Surrogate-model predictions

| Formula | Space group | System | Theory | Remark | Result |
|---|---|---|---|---|---|
| HfZrO4 | Pc | one Se atom in place of a host O atom with F at an interstitial site as its nearest neighbour, an ordered alloy | ML-estimated HSE06 | shallow levels aren't counted | energy of the +5/+3 transition above the valence band top 1.06 eV |
| α-quartz SiO2 | - | nearest-neighbour configuration of the Ba_Si substitutional defect and As substituting for Si | ML-estimated HSE06 | shallow levels aren't counted | transition level above valence band (0/-1) 2.47 eV |
| monoclinic HfO2 | - | first-neighbour pair formed by one I atom in place of a host O atom and the As-on-Hf substitution | ML-HSE06 | shallow levels aren't counted | transition level above valence band (0/-2) 4.44 eV |
| 4H-SiC | - | substitutional Mo on the C site adjacent to the Te_Si substitutional defect | estimated HSE06 | - | binding energy (positive if they attract) (Mo_C(+1) + Te_Si(+2) → Mo_C–Te_Si(+3)) -0.47 eV |